Estimated by a model fitted to DFT

[surrogate r²SCAN+rVV10] film of TmAu(111) (Pm-3m) on Cr(111) (Im-3m): ideal work of separation = 2.81 J/m^2